ML estimates for real and hypothetical materials (not simulated directly)

Within ML-HSE06 on a learned potential's paths, O vacancy diffusion in Ti2Ca3O7 [#139] (ion charge: -2, path: the easiest) is found to have a migration barrier of 0.6 eV.

Within ML-HSE06 + SOC, Al0.3125Ga0.6875As/AlAs0.75Sb0.25 on GaAs(110) (remark: this method failed a lab check) is found to have an electron barrier from the first layer into the second of -0.3 eV.

Within ML-r2SCAN+rVV10, rhombohedral Ni3C(10-14)/cubic LaRh2(100) (remark: this method failed a lab check) is found to have a work of separation of 4.0 J/m².

SnRhIr2(10-12) surface [#189] was studied in ML-r2SCAN meta-GGA, where its work function equals 4.8 eV.

Within ML-r2SCAN+rVV10, Au3InZrTe4 [P-43m] is found to have a hole mass of 0.6 m_e.

Within ML-r2SCAN+rVV10 and PBEsol+U, CdBa2TeSe2 [#62] is found to have an electronic permittivity of 6.5.

Within an ML model of the study of a defect (r2SCAN, against HSE06's band edges), the H interstitial (H_i) in ZnCu2SiTe4 [#121] (remark: further charges may be stable) is found to have a defect's formation energy in mid-gap, under the growth that favours it of 1.6 eV.

W2Ta2TiB4C3(20-23) surface [#187] was studied in ML-DFT (PBEsol), where its surface energy equals 3.7 J/m².